Machine-learning estimates, not calculations

| formula | space group | case | theory | result |
|---|---|---|---|---|
| h-BN | - | Sb substituting for B next to the Sr-on-B substitution | ML-HSE06 | binding energy at E_F = mid-gap 1.78 eV |
| β-Ga2O3 | - | complex of I substituting for O and Sn substituting for Ga | ML-predicted HSE06 | neutral binding energy -0.77 eV |
| bixbyite In2O3 | - | Si_In substitutional defect in the first coordination shell of substitutional S on the O site | ML-HSE06 | binding energy (positive if they attract) (S_O(+6) + Si_In(+1) → S_O–Si_In(+7)) -0.03 eV |
| beta-Si3N4 | - | one In atom in place of a host Si atom as a nearest neighbour of Ge substituting for Si | ML-predicted HSE06 | energy lowering upon pairing, Ge_Si(-2) + In_Si(-1) → Ge_Si–In_Si(-3) -0.72 eV |
| monoclinic ZrO2 | P21/c | interstitial N paired with the Nb_Zr substitutional defect at nearest-neighbour distance | ML-predicted HSE06 | defect-pair binding energy for Nb_Zr(+1) + N_i(-2) → Nb_Zr–N_i(-1) 0.85 eV |
| diamond | - | interstitial Co next to interstitial Na | ML-HSE06 | Fermi-level-dependent binding energy at mid-gap -0.79 eV |
| zinc-blende InP | - | Si at an In site beside F at a P site | surrogate HSE06 | stabilization energy of the pair in F_P(+2) + Si_In(+1) → F_P–Si_In(+3) -0.17 eV |
| zinc-blende GaSb | F-43m | Al-on-Ga substitution as a nearest neighbour of one Ca atom in place of a host Ga atom | estimated HSE06 | energy gain upon Al_Ga(0) + Ca_Ga(-1) → Al_Ga–Ca_Ga(-1) 0 eV |
| bulk 2H-MoS2 | - | one Li atom in place of a host Mo atom in the first coordination shell of Ni at an interstitial site | ML-HSE06 | binding energy in the neutral charge state 1.97 eV |
| low quartz (silica) | - | C incorporated on the Si sublattice paired with interstitial vanadium | surrogate DFT-HSE06 | binding energy of the complex for EF at the CBM (> 0 is attractive) 2.52 eV |
| monoclinic HfO2 | - | Ba substituting for Hf paired with P in place of one Hf atom | estimated HSE06 | binding energy (positive if they attract) (Fermi level at the conduction band's bottom) -0.41 eV |
| rock-salt MgO | - | nearest-neighbor pair of Zr on the Mg site and a Li atom occupying a Mg site | surrogate HSE06 | binding energy (positive if they attract) (between neutral defects) 5.78 eV |